Surrogate-model predictions

Within estimated HSE06, Cd on the Ga site paired with a Ga vacancy with charge -4 in wurtzite GaN is found to have a kinetic barrier to long-range diffusion of 2.28 eV.